Surrogate-model predictions:

Be(0001)/Bi₂O₃(010) stack
functional: ML-r2SCAN+rVV10 with HSE06 band edges
n-type barrier height: 1.2 eV